Calculated results with some random noise added

Calculations on substitutional F on the O site with the Sr_Hf substitutional defect as its nearest neighbour in polar orthorhombic HfO2 with approximate HSE06 (remark: the host may rearrange around F_O–Sr_Hf(+2); the host may rearrange around F_O–Sr_Hf(+1)) yield a charge transition level (+2/+1) below the conduction band minimum of 5.59 eV.
With approximate HSE06, we obtain for Al on Ga's site next to Zn on Ga's site in wurtzite GaN a binding energy for E_F pinned at the conduction band's bottom of 0.38 eV.